Output of a DFT surrogate for real and hypothetical materials:

With ML-r2SCAN+rVV10, we obtain for Pd(001) on HfC(110) (rock salt structure) a spacing of 1.8 Å. Calculations on Cr(110) on Mo2N(100) (anti-anatase structure) with ML-r2SCAN+rVV10 yield a spacing of 2.1 Å. Calculations on Nb(110) on Ti-ended TiB2(0001) (aluminium diboride structure) with ML-r2SCAN+rVV10 yield a spacing of 2.5 Å. With ML-r2SCAN+rVV10, we obtain for Ru (0001) deposited on Co2Si-type Ni2Si (101) a spacing of 1.8 Å. With ML-r2SCAN+rVV10, we obtain for Ag(111) on BaO(001) (rock salt structure) a spacing of 3.0 Å. Calculations on Na(110) on NaTaO3(010) (orthorhombic perovskite structure) with ML-r2SCAN+rVV10 yield a spacing of 1.7 Å. With ML-r2SCAN+rVV10, we obtain for Ni(111) on SiC(10−10) (4H structure) a spacing of 1.6 Å. With ML-r2SCAN+rVV10, we obtain for Ba (110) deposited on pseudobrookite-type Ta3N5 (011) a spacing of 1.4 Å. Calculations on Cu3Au (111) deposited on TiSi-terminated Mn5Si3-type Ti5Si3 (0001) with ML-r2SCAN+rVV10 yield a spacing of 1.9 Å. Calculations on Ti (0001) deposited on Si3N4 (0001) (β-silicon nitride type) with ML-r2SCAN+rVV10 yield a spacing of 1.4 Å. With ML-r2SCAN+rVV10, we obtain for TiAl (101) deposited on FeB-type TiSi (110) a spacing of 1.9 Å. Calculations on Co (0001) deposited on α-MoB-type WB (112) with ML-r2SCAN+rVV10 yield a spacing of 1.6 Å. With ML-r2SCAN+rVV10, we obtain for Co (0001) deposited on Al-terminated 312 MAX-type Ti3AlC2 (0001) a spacing of 2.0 Å. Calculations on Ir(111) on VB(111) (CrB structure) with ML-r2SCAN+rVV10 yield a spacing of 1.7 Å. With ML-r2SCAN+rVV10, we obtain for Cu (111) deposited on Ti-terminated 211 MAX-type Ti2AlC (0001) a spacing of 2.3 Å. With ML-r2SCAN+rVV10, we obtain for Pt (001) deposited on B-terminated CuAl2-type W2B (001) a spacing of 1.4 Å. Calculations on Mo(110) on SnO2(101) (rutile structure) with ML-r2SCAN+rVV10 yield a spacing of 1.3 Å. With ML-r2SCAN+rVV10, we obtain for Cu (001) deposited on scheelite-type CaMoO4 (001) a spacing of 1.9 Å. With ML-r2SCAN+rVV10, we obtain for Ag (001) deposited on C40-type NbSi2 (11−21) a spacing of 2.1 Å. Calculations on Ta (110) deposited on TaN (110) (rock salt type) with ML-r2SCAN+rVV10 yield a spacing of 1.9 Å. With ML-r2SCAN+rVV10, we obtain for Sb (0001) deposited on rhenium diboride-type ReB2 (11−20) a spacing of 2.1 Å. Calculations on Pt (001) deposited on MoN-terminated δ-MoN-type MoN (11−20) with ML-r2SCAN+rVV10 yield a spacing of 2.0 Å. With ML-r2SCAN+rVV10, we obtain for Au (001) deposited on rock salt-type LiF (110) a spacing of 2.6 Å. With ML-r2SCAN+rVV10, we obtain for K(110) on Sr-ended SrHfO3(010) (orthorhombic perovskite structure) a spacing of 2.8 Å. Calculations on Ba (110) deposited on wurtzite-type ZnO (10−10) with ML-r2SCAN+rVV10 yield a spacing of 1.9 Å. Calculations on Ag(111) on NaF(001) (rock salt structure) with ML-r2SCAN+rVV10 yield a spacing of 3.0 Å. Calculations on AgMg(110) on TaN(001) (rock salt structure) with ML-r2SCAN+rVV10 yield a spacing of 2.4 Å. With ML-r2SCAN+rVV10, we obtain for CuPd (110) deposited on ζ-Fe2N-type V2C (111) a spacing of 1.5 Å. With ML-r2SCAN+rVV10, we obtain for Bi (0001) deposited on ZrO2 (210) (polar orthorhombic hafnia type) a spacing of 2.2 Å. With ML-r2SCAN+rVV10, we obtain for Rh (111) deposited on litharge-type SnO (001) a spacing of 2.2 Å. Calculations on Pb (001) deposited on fluorite-type ThO2 (111) with ML-r2SCAN+rVV10 yield a spacing of 2.9 Å. Calculations on W (110) deposited on rock salt-type NbC (110) with ML-r2SCAN+rVV10 yield a spacing of 1.8 Å.